Estimates, from a fitted model

For each compound: ML-estimated Debye temperature θ_D [K]; ML-estimated shear modulus [GPa]; ML-estimated formation enthalpy [eV/atom]
Mn3Sr2N2O2, 370 66 -1.52
BiP (Cmce), 160 19.2 0.01
Mo5Si0.55P2.45, 440 111 -0.49
Rh2LaGe2 (I4/mmm, No. 139), 320 64 -0.92
Ge0.2987Sn0.6969Te, 180 16.0 -0.30
As4Au, 230 28.0 0.01
Ho3Rh4Pb5, 200 36.0 -0.62
Se2SBi2, 190 21.2 -0.32
RhSc2, 230 17.1 -0.73
Ga2Ni, 340 43.9 -0.34
AgAlZnSe3, 230 21.7 -0.77
CsWAsO6, 300 34.9 -2.00
Zn10Ir2Eu, 280 48.0 -0.34
Mn6Si43W4, 670 133 -0.19
KCs4S3 (P4/mmm), 130 6.9 -1.21
Ce2Al2N3, 460 82 -1.54
Sb2CoAg, 240 38.5 -0.11
Tm0.3Dy0.7Al2, 390 58 -0.54
Mn2Zr4O, 310 59 -0.95
SmSbCo, 270 45.8 -0.77
Ga1.94Al0.06O3, 560 82 -2.30
V0.4Nb0.6, 290 37.5 -0.04
Al2LaS2, 340 36.4 -1.46
Fe2CuP2, 440 87 -0.40
SrTeNi, 230 26.8 -1.00
Ba0.92Ni4Sb10.78Sn1.22, 250 42.8 -0.30
GaBa3Sb3, 180 18.3 -1.03
MnSnAs2, 240 27.7 -0.19
Zr2Ni0.67Fe0.33, 230 25.9 -0.31
V5Sn2Al, 380 66 -0.23
Cr1.88Fe0.12PbC, 300 53 0.02
Mg2.97Y0.03Sb2, 230 15.6 -0.50